# Output of a DFT surrogate for known or invented materials (not calculations)

Na vacancy in K5Na3W4O16 (P1) (in the growth that favours it most) was studied in ML-r2SCAN with HSE06 band edges (remark: further charges may be stable), where its defect formation energy at mid-gap equals 0.42 eV.

Within ML-DD-RSH-CAM, a Te-on-Rb antisite in rubidium praseodymium cadmium telluride (RbPrCdTe₃) (Cmcm, orthorhombic) (remark: further charges may be stable; 4f levels left out) is found to have a transition level ε(+1/0) measured from the VBM of 0.84 eV.

CoZnCl₄·4H₂O (P1̄, triclinic) was studied in ML-r2SCAN+rVV10 (remark: without LO-TO splitting), where its highest Γ-point phonon frequency equals 3737 1/cm.

3C-SiC (001) contacted by TiS was studied in ML-r2SCAN with HSE06 band edges (remark: this method failed a lab check), where its n-type Schottky barrier equals 0.13 eV.

CdCl₂ (0001) [R3̄m]/Ba₂ZnAs₂ (110) [Ibam] was studied in ML-r2SCAN+rVV10 with HSE06 band edges, where its valence-band edge of CdCl₂ above that of Ba₂ZnAs₂ equals -4.64 eV.

Within ML-r2SCAN, a Nb₃Pd/amorphous ZrO₂ stack (remark: a learned potential made the glass) is found to have a work of separation W_sep without relaxation of 2.93 J m⁻².

Within ML-r2SCAN+rVV10, a neutral Cu monovacancy in copper aluminum sulfide (CuAlS₂) (I4̄2d, tetragonal) (Cu-rich conditions) is found to have an E_f of 0.61 eV.

Ge (111) contacted by TaB₂ was studied in ML-r2SCAN with HSE06 band edges (remark: this method failed a lab check), where its n-type Schottky barrier equals 0.65 eV.

Be7Sn10Sb4P14 (P21/c) was studied in ML-r2SCAN+rVV10, where its hole effective mass equals 0.312 m₀.

the interface between amorphous Ge₀.₈Sc₀.₂O₁.₉ and Si was studied in ML-r2SCAN with hybrid band edges (remark: a learned potential made the glass; this method failed a lab check), where its conduction-band edge of Ge₀.₈Sc₀.₂O₁.₉ above that of Si equals 0.68 eV.

ZnSi₂Bi₂RuAu₂ (P4/mmm, tetragonal) was studied in ML-PBEsol+SOC, where its intrinsic resistivity at 300 K equals 27.1 μΩ·cm.

the a-SiO₂/a-HfO₂ interface with Gd–Pb oxide interlayer (cation ratio 75:25) was studied in ML-r2SCAN (remark: a learned potential made the glass; this method failed a lab check; the HfO2 is largely crystalline), where its shift in threshold voltage equals -0.594 V.

ZnO (101̄0) contacted by HfRu was studied in ML-r2SCAN, where its interface energy equals -1.12 J m⁻².

Within ML-r2SCAN, the a-SiO₂/a-HfO₂ interface with Ca–P oxide interlayer (cation ratio 50:50) (remark: a learned potential made the glass; this method failed a lab check; the HfO2 is largely crystalline) is found to have a shift in threshold voltage of -0.561 V.

The (0 3 1) face of rhodium iron arsenide (Rh₅FeAs₃) (Imm2, orthorhombic) was studied in ML-RPBE, where its RPBE ΔE_ads(*H) equals -0.42 eV.

the Mg-Zn-Bi compound MgZnBi (F4̄3m, cubic) was studied in ML-r2SCAN, where its intrinsic resistivity at 300 K equals 22.9 μΩ·cm.